# Surrogate-model predictions (not simulated directly)

ML-r²SCAN+rVV10 shifted to the HSE06 gap predicts that trigonal KSrRhCl6 [P-31c, No. 163] has a n_∞ of 1.76. ML-r²SCAN shifted to the HSE06 gap gives monoclinic NaHoTi2O6 [P2_1/m, No. 11] a n_∞ of 2.16. ML-r²SCAN+rVV10 shifted to the HSE06 gap predicts that tetragonal RbAlSnS4 [I-4, No. 82] has a n_∞ of 2.04. ML-r²SCAN shifted to the HSE06 gap gives triclinic GaTc2AuCl2F16 [P-1, No. 2] a n_∞ of 1.81. ML-r²SCAN+rVV10 shifted to the HSE06 gap gives orthorhombic LiRa2PO2N2 [Cmc2_1, No. 36] a n_∞ of 2.02. ML-r²SCAN+rVV10 shifted to the HSE06 gap gives monoclinic S9H10ClF2NPd [Cc, No. 9] a n_∞ of 2.09. ML-r²SCAN shifted to the HSE06 gap predicts that monoclinic BiAlSe3O9 [P2_1/c, No. 14] has a n_∞ of 1.95. ML-r²SCAN+rVV10 shifted to the HSE06 gap gives KPCl6 [R-3m] a n_∞ of 1.82.